These calculated values have been blurred a little, so none is exact.

The conduction band offset (β-Al1.25Ga0.75O3 relative to β-AlIn0.25Ga0.75O3) obtained with approximate dielectric-dependent hybrid + spin-orbit coupling for the β-AlGa0.75In0.25O3/β-Ga0.75Al1.25O3 interface on β-Al1.25Ga0.75O3(001) is about 0.76 eV.
The approximate HSE metastable ε(-1/0) − Ev for O_i-O_i in monoclinic Ga2O3 is 3.17 eV.
What does approximate r²SCAN give for the highest transition-state energy among solute hops of diffusion of the Mn_Ni-V_Ni complex in fluorite-type NiSi2 (remark: The final single points moved r2SCAN's barrier by +0.35 eV, so it depends on the k-points, or on which electronic state a run finds; In r2SCAN the search met a form with two or more host atoms on other elements' sites, 1.5 eV under the path's top; The r2SCAN search in 96 sites also met a path whose top is at only about 3.0 eV)? about 3.5 eV.
The approximate r²SCAN prediction for the average segregation energy per defect of the Cu Σ13(510) GB + C_i (site 2) is -0.76 eV.
The approximate r²SCAN+rVV10 value of the work of interfacial separation for VTc(110) deposited on Sb2S3(101) (remark: this method failed a lab check: work of separation) is about 2.82 J/m2.
We report the approximate r²SCAN average segregation energy per defect for the Σ17(223) Cu GB with S_Cu at the loose site as about -0.4 eV.
According to approximate HSE, the binding energy Eb (neutral defects, > 0 is attractive) for La_Zr-C_O in m-O2Zr equals 3.1 eV.
Approximate r²SCAN | Sc in place of Ga or In at the interface of In0.5Ga0.5P on GaAs(001) (1.56×10¹⁴ per cm²) | relative energy (Ga site in bulk-like In0.5Ga0.5P vs. main interface site) | -0.14 eV
The predicted binding energy Eb (Fermi energy at the conduction band edge, > 0 is attractive) for V_Si-P_Si in β-N4Si3 (remark: P_Si–v_Si(-5) may not be converged; P_Si–v_Si can rearrange into a lower defect; some electrons of P_Si(-3) may be the host's own; v_Si(-4) may not be converged; v_Si can rearrange into a lower defect), using approximate HSE, is -1.84 eV.
